Estimated by a model fitted to DFT

crystal; method; remark; work of separation [J/m²]
BaO2(001) covered by LaRu2(111); ML-estimated r2SCAN+rVV10; this method failed a lab check: work of separation; 3.3
Ca(110) covered by ScS(100); ML-estimated r2SCAN+rVV10; -; 0.8
Zr5Te6(11-20) covered by Sr(0001); ML-estimated r2SCAN+rVV10; -; 1.4
SrRuO3(010) covered by CoGe2(111); ML-estimated r2SCAN+rVV10; -; 2.3
Ir(110) covered by CuAl2(211); ML-estimated r2SCAN+rVV10; -; 5.5
ZnTe(100) covered by Cu2HgSiTe4(001); ML-estimated r2SCAN+rVV10; -; 0.8
Rh(001) coating on ZrC(001) (rock salt type); ML-estimated r2SCAN+rVV10; this method has passed no lab check, and failed one on pairs that react; 3.7
CuNbO3(110) covered by MoP(10-10); ML-estimated r2SCAN+rVV10; this method failed a lab check: work of separation; 1.2
HfTe2(0001) covered by NbAs(001); ML-estimated r2SCAN+rVV10; -; 1.9
Ti(0001) on SiO2(001) (α-cristobalite structure); ML-estimated r2SCAN+rVV10; this method failed a lab check: a work of adhesion's change between two substrates; 3.4
Au(111) covered by RuAl(100); ML-estimated r2SCAN+rVV10; -; 3.4
SrPd2(111) covered by Zr3Al3C5(0001); ML-estimated r2SCAN+rVV10; -; 2.6
NbPd3(112) covered by NdZn(110); ML-estimated r2SCAN+rVV10; -; 3
InI(001) covered by Cr2AlC(0001); ML-estimated r2SCAN+rVV10; this method failed a lab check: work of separation; 1.6
MoSi2(110) covered by NbP(101); ML-estimated r2SCAN+rVV10; -; 3.1
FeRh(111) covered by NdCd(110); ML-estimated r2SCAN+rVV10; -; 3
t-ZrO2(100) covered by InP(110); ML-estimated r2SCAN+rVV10; -; 0.6
Rh(111) on Ta-ended Ta2N(10−11) (ε-Fe2N structure); ML-estimated r2SCAN+rVV10; this method has passed no lab check, and failed one on pairs that react; 5.7
Y3Ge5(010) covered by Au(111); ML-estimated r2SCAN+rVV10; -; 2.1
Ni2In3(0001) covered by Nb3B4(001); ML-estimated r2SCAN+rVV10; -; 2.9
Pnma IrSi(101) on Fm-3m Pb(111); ML-estimated r2SCAN+rVV10; -; 1.7
PrOI(001) covered by TiO2(100) [P42/mnm]; ML-estimated r2SCAN+rVV10; -; 0.2
As2Te3(201) covered by K2O(110); ML-estimated r2SCAN+rVV10; -; 0.5
CdZnTe2(112) [zincblende (110)] covered by cubic CdSe(110); ML-estimated r2SCAN+rVV10; -; 0.9
TbMg(110) covered by Mo2C(010); ML-estimated r2SCAN+rVV10; -; 3.3
NbAs(103) covered by ThTe(110); ML-estimated r2SCAN+rVV10; -; 1.9
GeSe(100) covered by Cr3Si(110); ML-estimated r2SCAN+rVV10; this method failed a lab check: work of separation; 3.4
Cmcm CrB(010) on Fm-3m BaO(100); ML-estimated r2SCAN+rVV10; this method failed a lab check: work of separation; 1.2
ZrCoBi(110) covered by K2MgH4(001); ML-estimated r2SCAN+rVV10; -; 0.5
La2TiO5(100) covered by Y2BiO2(001); ML-estimated r2SCAN+rVV10; this method failed a lab check: work of separation; 1.8
Ni2B(211) covered by IrGe(001); ML-estimated r2SCAN+rVV10; -; 3.5
TaRu(111) covered by HfTe3(001); ML-estimated r2SCAN+rVV10; -; 1.9